{"formula": "In3NaSe3", "sg": "Pnnm", "case": "(100) face, from the bulk band edges", "xc": "ML-DFT-HSE06", "ionization energy [eV]": 5.25}
{"formula": "C10H15ClCuN2O2S", "sg": "P-1", "case": "(001) surface, from the bulk band edges", "xc": "ML-r²SCAN+rVV10", "ionization energy [eV]": 5.03}
{"formula": "TiGe2O6", "sg": "C2/c", "case": "(11-1) face, from the bulk band edges", "xc": "ML-DFT-r2SCAN", "ionization energy [eV]": 8.61}
{"formula": "B2CO", "sg": "I-42d", "case": "(102) face, from the bulk band edges", "xc": "ML-DFT-r2SCAN", "ionization energy [eV]": 5.98}
{"formula": "Al6CaBa2O12", "sg": "R-3c", "case": "(10-14) face, from the bulk band edges", "xc": "ML-DFT-r2SCAN", "ionization energy [eV]": 6.46}
{"formula": "VHfSi2O7", "sg": "C2", "case": "(100) face, from the bulk band edges", "xc": "ML-DFT-r2SCAN", "ionization energy [eV]": 4.74}
{"formula": "ScBa3Cl3F6", "sg": "P63/m", "case": "(11-20) face, from the bulk band edges", "xc": "ML-DFT-r2SCAN", "ionization energy [eV]": 6.77}
{"formula": "NpK2F7", "sg": "C2/c", "case": "(001) face, from the bulk band edges", "xc": "ML-DFT-HSE06", "ionization energy [eV]": 8.93}